Machine-learning estimates, not calculations

formula; symmetry; case; functional; result
hafnium oxide; Pca2₁, orthorhombic; (Sn_{Hf} + Hfᵢ) complex; ML-estimated HSE06 hybrid DFT; association energy for Sn_{Hf}[−2] + Hfᵢ[+1] → (Sn_{Hf}–Hfᵢ)[−1] (energy released on pairing) 1.57 eV
C; Fd-3m; Sn on C's site next to interstitial Cu; ML-estimated HSE06 hybrid DFT; association energy for Sn_{C}[0] + Cuᵢ[+1] → (Sn_{C}–Cuᵢ)[+1] (energy released on pairing) 0.01 eV
ZrSiO4; I41/amd; Ag on Zr's site next to a vacancy of Si; estimated HSE06 hybrid DFT; association energy for neutral pair from neutral constituents (energy released on pairing) 1.34 eV
monoclinic ZrO2; P21/c; Na on Zr's site next to interstitial Na; ML-predicted HSE06 hybrid DFT; association energy for neutral pair from neutral constituents (energy released on pairing) 5.66 eV
zinc-blende ZnSe; F-43m; Na on Zn's site next to Zr on Zn's site; ML-estimated HSE06 hybrid DFT; association energy for Fermi energy at the valence band edge (energy released on pairing) 0.78 eV
cubic Sc2O3; Ia-3; Cl on O's site next to N on O's site; estimated HSE06 hybrid DFT; association energy for Cl_{O}[+1] + N_{O}[+2] → (Cl_{O}–N_{O})[+3] (energy released on pairing) 0.03 eV
4H-silicon carbide; -; (C_{Si} + Co_{Si}) complex; surrogate HSE06 hybrid DFT; association energy for C_{Si}[0] + Co_{Si}[+1] → (C_{Si}–Co_{Si})[+1] (energy released on pairing) 0.29 eV
h-BN; P63/mmc; Mg on B's site next to Ti on B's site; ML-predicted HSE06 hybrid DFT; association energy for Mg_{B}[−1] + Ti_{B}[0] → (Mg_{B}–Ti_{B})[−1] (energy released on pairing) 0.66 eV
indium phosphide; -; (Ti_{In} + Hᵢ) complex; ML-predicted HSE06 hybrid DFT; association energy for neutral pair from neutral constituents (energy released on pairing) 0.59 eV
cadmium telluride; -; (Y_{Cd} + Fᵢ) complex; ML-HSE06 hybrid DFT; association energy for Fermi energy at the conduction band edge (energy released on pairing) 0.56 eV
tetragonal SrTiO3; I4/mcm; Al on Ti's site next to Mg on Ti's site; surrogate HSE06 hybrid DFT; association energy for neutral pair from neutral constituents (energy released on pairing) 0.54 eV
anatase titanium dioxide; -; (Mg_{Ti} + Cᵢ) complex; estimated HSE06 hybrid DFT; association energy for Mg_{Ti}[−2] + Cᵢ[+1] → (Mg_{Ti}–Cᵢ)[−1] (energy released on pairing) 0.6 eV
silicon; -; (Ag_{Si} + S_{Si}) complex; estimated HSE06 hybrid DFT; association energy for Ag_{Si}[0] + S_{Si}[+2] → (Ag_{Si}–S_{Si})[+2] (energy released on pairing) 1.42 eV
cubic indium oxide; -; (N_{O} + Crᵢ) complex; ML-estimated HSE06 hybrid DFT; association energy for N_{O}[+3] + Crᵢ[+3] → (N_{O}–Crᵢ)[+6] (energy released on pairing) -2.2 eV
rhombohedral perovskite lanthanum aluminate; -; (Mn_{La} + Feᵢ) complex; surrogate HSE06 hybrid DFT; association energy for Mn_{La}[−1] + Feᵢ[0] → (Mn_{La}–Feᵢ)[−1] (energy released on pairing) 1.12 eV
gallium arsenide; -; (Ge_{Ga} + Na_{Ga}) complex; estimated HSE06 hybrid DFT; association energy for Fermi energy at the valence band edge (energy released on pairing) 0.3 eV